Surrogate-model predictions

{"formula": "4H-SiC", "case": "extra, interstitial Na atom beside Mg at a Si site", "xc": "estimated HSE06", "binding energy (positive if they attract) (Mg_Si(0) + Na_i(+1) → Mg_Si–Na_i(+1)) [eV]": 0.52}
{"formula": "monoclinic HfO2", "case": "Y_Hf-O_i pair", "xc": "estimated HSE06", "Fermi-level-dependent binding energy at the host's own trapped hole's level [eV]": 0.57}
{"formula": "diamond cubic Si", "sg": "Fd-3m", "case": "complex of Sn at a Si site and a Fe interstitial", "xc": "ML-estimated HSE06", "energy released by the reaction Sn_Si(0) + Fe_i(0) → Sn_Si–Fe_i(0) [eV]": -0.01}
{"formula": "wurtzite AlN", "sg": "P63mc", "case": "Sn_Al-Zn_Al pair", "xc": "ML-HSE06", "binding energy (positive if they attract) (between neutral defects) [eV]": 4.39}
{"formula": "corundum (Al2O3)", "case": "single Cl atom replacing O as a nearest neighbour of Sb occupying one Al site", "xc": "estimated HSE06", "reaction energy gain for Cl_O(+1) + Sb_Al(+2) → Cl_O–Sb_Al(+3) [eV]": -0.72}
{"formula": "wurtzite GaN", "case": "nearest-neighbor pair of interstitial Na and a vacancy on the Ga site", "xc": "surrogate HSE06", "binding energy in the neutral charge state [eV]": 3.5}